Surrogate-model predictions for known or invented materials (not simulated directly).

Formula; Symmetry; Case; Method; Remark; Result
Zn5Ni3Al18; Cm; -; ML-r²SCAN; -; density 4.11 g/cm³
YAgMgF6; P42nm; H interstitial defect (H_i), at the defect's most favorable μ limit; ML-r²SCAN with HSE06 band edges; further charges may be stable; formation energy with Fermi level at valence band top (charge -1) 5.67 eV
Na14Fe2O9; P-3; absolute temperature 300 K; ML-r²SCAN+U; -; lattice thermal conductivity in 100 nm grains 2.06 W/(m K)
SrCu2F6; C2/m; -; ML-r²SCAN shifted to the HSE06 gap; -; predicted onset above band gap 0.044 eV
protactinium(V) oxide (Pa2O5); Cm; -; ML-r²SCAN; -; largest shear thickness coupling k2 7.4 %
SrMgZn4Ga4Ge4; P3m1; -; ML-r²SCAN; -; Young's modulus 88 GPa
Ba2Mo2Ge2B; C2/m; -; ML-r²SCAN; -; interband ε2 (3 eV) 12.8
Zr2MnBa; I4/mmm; -; ML-r²SCAN; -; interband ε2 (1.25 eV) 25.8